# Approximate values from a learned model for known or invented materials (not first-principles results)

| Crystal | Space group | Case | Method | Frequency below which heat is carried (90%) [cm-1] |
|---|---|---|---|---|
| BaZnTeSe | R3m, No. 160 | evaluated at temperature T = 300 K | ML-r2SCAN+rVV10 | 84 |
| PdSb4Al4 | P1 | at 300 K | ML-r2SCAN | 78 |
| BaZn$_2$Se$_3$ | Immm, No. 71 | evaluated at temperature T = 300 K | ML-r2SCAN+rVV10 | 131 |
| BaB$_5$O$_7$I$_3$ | Cmc2$_1$, No. 36 | evaluated at temperature T = 300 K | ML-r2SCAN | 493 |
| Mg$_2$BeZn$_3$Hg$_6$Se$_{12}$ | P4mm, No. 99 | evaluated at temperature T = 300 K | ML-r2SCAN+rVV10 | 100 |
| KDyS$_2$ | R$\bar{3}$m, No. 166 | evaluated at temperature T = 300 K | ML-r2SCAN | 126 |
| barium digermanate (BaGe$_2$O$_5$) | P$\bar{1}$, No. 2 | evaluated at temperature T = 300 K | ML-r2SCAN | 210 |
| ZnCaCuO$_3$ | C2/m, No. 12 | evaluated at temperature T = 300 K | ML-r2SCAN | 244 |
| Sr3V(BiO3)3 | P-1 | at 300 K | ML-r2SCAN+U | 189 |
| Sr3Si2P4 | C2/c | at 300 K | ML-r2SCAN+rVV10 | 116 |
| Ba3YRhO6 | Pbcn | at 300 K | ML-r2SCAN | 169 |
| TiGe$_8$Se$_{12}$S | R3, No. 146 | evaluated at temperature T = 300 K | ML-r2SCAN+rVV10 | 72.2 |